{"formula": "Cr2GeO12SnTa2", "sg": "P-1, No. 2", "xc": "ML-r2SCAN+U", "CB1–CB2 separation within the CBM spin channel [eV]": 0.19}
{"formula": "CsTi12In3C12O6", "sg": "P-62m", "xc": "ML-r2SCAN", "E_coh [eV per atom]": 6.48}